Machine-learning estimates, not calculations

Fm-3m TaN(100) on P6/mmm LaGa2(10-12) by surrogate r2SCAN+rVV10 -> work of separation (WoS) 1.71 J/m^2
Fm-3m Li2S(110) on R-3m RbTmS2(10-14) by surrogate r2SCAN+rVV10 -> work of separation (WoS) 0.63 J/m^2
tetragonal Cu<sub>2</sub>HgGeS<sub>4</sub>(001)/cubic GaAs(100) by surrogate r2SCAN+rVV10 -> work of separation (WoS) 1.06 J/m^2
Fm-3m Ir(111) on I4/mmm TaNi2(112) by surrogate r2SCAN+rVV10 -> work of separation (WoS) 5.29 J/m^2